ML-r2SCAN predicts that Ho₃MnGeAsS₈ (P1, #1) has a zero point energy of 36.4 meV/atom. ML-r2SCAN predicts that LaTl₂FeHg₂₂ (R3̄m, #166) has a zero point energy of 12.2 meV/atom. ML-r2SCAN predicts that spinel MnRh₂O₄ has a zero point energy of 70.9 meV/atom. ML-r2SCAN predicts that Ta8AlGe3C4S8 (P1) has a zero point energy of 53.7 meV/atom. ML-r2SCAN gives Al₂CrInSe₃S₃ (P4̄, #81) a zero point energy of 40.6 meV/atom. ML-r2SCAN+rVV10 predicts that Rb₂NaGaAs₂ (Ibam, #72) has a zero point energy of 22.7 meV/atom. ML-r2SCAN+U gives Sr₂YMn₃O₈ (P4/mmm, #123) a zero point energy of 56.7 meV/atom. ML-r2SCAN gives Na3ZnN7 (P42/mnm) a zero point energy of 78 meV/atom. ML-r2SCAN predicts that SrVO₃Br (Pnma, #62) has a zero point energy of 59.0 meV/atom. ML-r2SCAN+U gives Ni₃(AlO₃)₂ (Pnnm, #58) a zero point energy of 76 meV/atom. ML-r2SCAN predicts that Ti₅Te (R3m, #160) has a zero point energy of 34.3 meV/atom. ML-r2SCAN gives SrY₄Pa₂Te₁₂ (P1̄, #2) a zero point energy of 18.7 meV/atom.